The following values are all machine-learning estimates of the named functional's results, rather than calculations or measurements. Some random noise has been added.

The ML-hybrid DFT (HSE06) prediction for the association energy (isolated defects minus complex) for neutral pair from neutral constituents of a fluorine atom occupying a silicon lattice site adjacent to a nitrogen atom occupying a silicon lattice site in zinc-blende SiGe (an ordered alloy) is about 1.2 eV.
Within ML-hybrid DFT (HSE06), the binding energy (positive if they attract) (between neutral defects) for a bromine substitutional next to a carbon substitutional in Si-I comes to 1.4 eV.
Q: What is the ML-hybrid DFT (HSE06) pairing energy (isolated defects minus complex) for neutral pair from neutral constituents for the (Mn_Ge + Hf_i) complex in germanium (Ge)? A: 2.83 eV.
What does ML-r²SCAN+rVV10 give for the relaxed work of separation (cost per unit area of detaching the film, with the impurity on the more favourable face) of Ta(110) on MoSi₂(001) with a sheet density of 1.1e15 C atoms per cm² between them (remark: this method has passed no lab check, and failed one on pairs that react)? 2.4 J/m2.
The ML-DFT (r2SCAN) dopant segregation energy (positive if the dopant prefers the semiconductor interior to every interface site) for Mg substituting for Ge placed at the Ru₂Si-on-Ge(110) interface (remark: an idealized interface) is about -1.41 eV.
The ML-DFT (r2SCAN) value of the dopant segregation energy (positive if the dopant prefers the semiconductor interior to every interface site) for the Na/Si(110) heterointerface hosting substitutional Se on the Si site (remark: an idealized interface) is -3.1 eV.
If ML-DFT (r2SCAN) is used for an interstitial N atom at the interface that Si(110) forms with Sn (white tin) (remark: an idealized interface), the resulting segregation energy (best interface site versus semiconductor bulk, negative values favour pile-up) is about -1.1 eV.
Result for the (B(i) + Mg(Si)) complex in silicon (Si), ML-hybrid DFT (HSE06) level, binding energy (positive if they attract) (between neutral defects): 4.0 eV.
Next is a complex of a substitutional Li impurity and the Fe interstitial ($\mathrm{Li_{Si}}$–$\mathrm{Fe_{i}}$) in diamond cubic Si, where ML-hybrid DFT (HSE06) puts the E$_{b}$ for neutral pair from neutral constituents (> 0 is attractive) at about 2.3 eV.
Modelling an interface between TaNi₂Ga and Si(110) containing a substitutional Al atom (remark: an idealized interface) with ML-DFT (r2SCAN), one finds that the interfacial segregation energy (energy at the preferred interface site, taking the semiconductor interior as zero) is about -1.2 eV.
For a vacancy with one S on neighbouring lattice sites in α-germanium with a single Ni interstitial attached, the ML-hybrid DFT (HSE06) trap binding energy (last interstitial only, all species neutral, positive if trapped) is 3.16 eV.
Checked the ML-DFT (r2SCAN) energy of segregation (dopant at the optimal interface site minus dopant in the semiconductor) for substitutional Zn placed at the WGe₂ (MoSi2 type)-on-Si(001) interface (remark: an idealized interface) and got -1.41 eV.
Turning to an interface holding 8.4e14 N atoms per square centimetre between NiAl(110) and YB₂(10-11) (remark: this method has passed no lab check, and failed one on pairs that react), the ML-r²SCAN+rVV10 work of separation amounts to 1.74 J/m2.
Within ML-hybrid DFT (HSE06), the binding energy of the complex for neutral pair from neutral constituents (> 0 is attractive) for a Mn substitutional on Ti complexed with a Ni substitutional on Ti in anatase titanium dioxide comes to about 0.8 eV.
In the ML-hybrid DFT (HSE06) description of a Ga substitutional on Ce neighboring an O self-interstitial in ceria (CeO2), the E_bind (neutral pair from neutral constituents, positive if bound) is 0.8 eV.
The pair binding energy (neutral defects, positive means attraction) obtained with ML-hybrid DFT (HSE06) for Br on As's site next to interstitial Au in cubic BAs (F-43m) is about 2.07 eV.
